These calculated values have been blurred a little, so none is exact

crystal & space group & system & theory & remark & result \\
\hline
fluorite CaF2 & - & Y substituting for Ca immediately neighbouring the H_i defect & approximate HSE06 & Y_Ca–H_i(+2) is lower with its parts further apart & +2/0 level, VBM-referenced 4.89 eV \\
hexagonal La2O3 & P-3m1 & Zr substituting for La with a single La vacancy as its nearest neighbour & approximate HSE06 & the host may rearrange around Zr_La–v_La(0) & 0/-2 ionization level above the VBM 1.51 eV \\
wurtzite GaN & P63mc & complex of a Mn_Ga substitution and a N interstitial & approximate HSE06 & - & +2/+1 level relative to the VBM 0.36 eV \\
monoclinic ZrO2 & P21/c & Ga on Zr's site & approximate HSE06 & the host may rearrange around Ga_Zr(+1); the host may rearrange around Ga_Zr(+2) & E(+2/+1) − E_VBM 0.04 eV \\
quartz (SiO2) & P3221 & F atom occupying an O site & approximate HSE06 & - & ε(+1/-1) − E_V 4.88 eV \\
sinoite (Si2N2O) & - & Al_Si-P_Si pair & approximate HSE06 & - & 0/-2 ionization level above the VBM 5 eV \\
tetragonal rutile SnO2 & - & Ga on Sn's site next to Zn on Sn's site & approximate HSE06 & the host may rearrange around Ga_Sn–Zn_Sn(0); the host may rearrange around Ga_Sn–Zn_Sn(-1) & transition level above valence band (0/-1) 1.19 eV \\
zinc-blende GaAs & - & As_Ga-V_Ga pair & approximate HSE06 & As_Ga–v_Ga(+1) can rearrange into a lower defect; As_Ga–v_Ga can rearrange into a lower defect & +1/0 charge-state transition energy above the VBM -0.21 eV \\